Surrogate-model predictions

4H-SiC [P63mc], Re on C's site next to interstitial Cu by ML-HSE06 -> E$_{bind}$ (> 0 is attractive) for (Re$_{\mathrm{C}}$–Cu$_{\mathrm{i}}$)$^{••}$ formed from Re$_{\mathrm{C}}^{•}$ + Cu$_{\mathrm{i}}^{•}$ 0.46 eV